orthorhombic Mg2TiO4 [Pbam] by ML-r²SCAN => ε_elec from r2SCAN 4.18
RbSrCl3 [R-3] by ML-r²SCAN => ε_elec from r2SCAN 2.31
Li3LaAs2 [P63mc] by ML-r²SCAN and r²SCAN+rVV10 => ε_inf 9.5
monoclinic TiU2O8 [Cm] by ML-r²SCAN+U => ε_inf 5.22
double perovskite Ba2ZnWO6 by ML-r²SCAN => ε_inf 4.61
hexagonal K3BaLiHf2S8 [P6_3mc] by ML-r²SCAN => ε_inf 4.88
trigonal NiTa2O6 [P-3] by ML-r²SCAN => ε_elec from r2SCAN 5.14
orthorhombic Ga4SeS5 [Pmmn] by ML-HSE06 => ε_inf 5.40
orthorhombic Mg2CdZn2S5 [Cmc2_1] by ML-r²SCAN => ε_elec from r2SCAN 4.66
rhombohedral Ag7BaThNb7O24 [R3] by ML-r²SCANh => ε_inf 5.42
orthorhombic Ba4FeNbO8 [Cmmm] by ML-HSE06 => ε_inf 4.33
rhombohedral Ba12SrO6(O2)7 [R-3] by ML-r²SCAN => ε_elec from r2SCAN 3.57
tetragonal Fe2AuNbTe4 [P-42m] by ML-r²SCAN => ε_elec from r2SCAN 12.0
triclinic CdNiIn2Ga2Sn2As2P6 [P1] by ML-r²SCAN => ε_elec from r2SCAN 13.7
monoclinic Sb2OSe2 [P2_1] by ML-r²SCAN and r²SCAN+rVV10 => ε_inf 9.1
orthorhombic CaMgTi4Pb2O12 [Pmn2_1] by ML-HSE06 => ε_inf 5.41